Estimated by a model fitted to DFT

Calculations on the monoclinic ZrTe₃(10-1)/hexagonal NiAs(10-11) interface with ML-estimated r²SCAN+rVV10 yield an interfacial work of separation of 1.3 J m⁻². Calculations on the AlB2-type ThNi₂(0001)/cubic SrO(100) interface with ML-estimated r²SCAN+rVV10 (remark: this method failed a lab check: work of separation) yield an interfacial work of separation of 1.3 J m⁻². With ML-estimated r²SCAN+rVV10, we obtain for the cubic HfO₂(111)/tetragonal Cs₂HgO₂(001) interface an interfacial work of separation of 0.3 J m⁻². With ML-estimated r²SCAN+rVV10, we obtain for P63/mcm Hf5Si3(10-10) on F-43m BeS(110) (remark: this method failed a lab check: work of separation) an interfacial work of separation of 1.6 J m⁻². With ML-estimated r²SCAN+rVV10, we obtain for the cubic BaMoO₃(110)/tetragonal Bi₂O₂Se(103) interface (remark: this method failed a lab check: work of separation) an interfacial work of separation of 1.4 J m⁻². With ML-estimated r²SCAN+rVV10, we obtain for P6/mmm LaCu2(0001) on P63/mmc Os(0001) an interfacial work of separation of 3.9 J m⁻². With ML-estimated r²SCAN+rVV10, we obtain for the cubic Mo₃Si(111)/trigonal CaMg₂Sb₂(0001) interface (remark: this method failed a lab check: work of separation) an interfacial work of separation of 2.1 J m⁻². With ML-estimated r²SCAN+rVV10, we obtain for an In(101) coating on Ti-terminated 211 MAX-structured Ti₂AlN(0001) (remark: this method has passed no lab check, and failed one on pairs that react) an interfacial work of separation of 3.1 J m⁻². With ML-estimated r²SCAN+rVV10, we obtain for Im-3m Nb(110) on I4/mmm Gd2BiO2(101) an interfacial work of separation of 2.4 J m⁻². Calculations on the bcc Ta(110)/tetragonal TaTe₄(110) interface with ML-estimated r²SCAN+rVV10 yield an interfacial work of separation of 2.4 J m⁻². Calculations on the hexagonal Re(0001)/monoclinic Pd₇Se₂(10-1) interface with ML-estimated r²SCAN+rVV10 yield an interfacial work of separation of 3.5 J m⁻². With ML-estimated r²SCAN+rVV10, we obtain for the L12 ScRh₃(100)/hexagonal WC(10-10) interface an interfacial work of separation of 4.9 J m⁻².